Source of all values: a machine-learned model estimating the named method's output, not calculations or measurements. Some random noise has been added.

In ML-HSE06, the pair binding energy associated with P occupying one Cu site in the first coordination shell of a single Al interstitial in Cu2O (Pn-3m) (remark: all defects neutral) is about 2.7 eV.
System: the Ni(001)/PtCoO2(01-12) (delafossite structure) stack with 0.77 ML of O between the layers (remark: not checked against measurements); functional: ML-r2SCAN; work of separation after relaxation: 1.18 J/m2.
The predicted work of separation (relaxed, with the impurity staying on whichever surface gives the lower energy) for Rh(111) on δ-MoN-type MoN(10-11) with C at 0.90 monolayer coverage trapped beneath the film (remark: not checked against measurements), using ML-r2SCAN, is 2.39 J/m².
With ML-r2SCAN, the segregation energy (best interface site versus semiconductor bulk, negative values favour pile-up) for As occupying one Si site at the plane of contact between LaSn3 (relaxed from COD 5910073) and Si(001) (remark: an idealized interface) is -1.0 eV.
